Estimated by a model fitted to DFT

I41/amd YPO4(100) on P63/mmc MoTe2(0001); ML-predicted r²SCAN+rVV10; work of separation: 0.4 J/m²
film of Pd$_5$B$_2$ (100) [C2/c] on ZnSiN$_2$ (010) [Pna2$_1$]; ML-predicted r²SCAN+rVV10 (remark: this method failed a lab check: work of separation); work of separation: 2.2 J/m²
film of Ta$_4$AlC$_3$ (0001) [P6$_3$/mmc] on Ta$_5$N$_6$ (0001) [P6$_3$/mcm]; ML-predicted r²SCAN+rVV10; work of separation: 3.1 J/m²
film of Hf$_3$Si$_2$ (100) [P4/mbm] on WC (10-10) [P-6m2]; ML-predicted r²SCAN+rVV10; work of separation: 4.3 J/m²
Cu (111)/KBr (110) (rock salt structure) interface; ML-predicted r²SCAN+rVV10 (remark: this method failed a lab check: a work of adhesion's change between two substrates); work of separation: 0.4 J/m²
I4/mmm TaNi2(001) on P4/nmm BaHI(001); ML-predicted r²SCAN+rVV10 (remark: this method failed a lab check: work of separation); work of separation: 0.6 J/m²
I41/a HfGeO4(112) on I41/amd HfSiO4(100); ML-predicted r²SCAN+rVV10; work of separation: 2.2 J/m²
TiAl (101)/YF$_3$ (111) (β-YF3 structure) interface; ML-predicted r²SCAN+rVV10 (remark: this method failed a lab check: a work of adhesion's change between two substrates); work of separation: 0.8 J/m²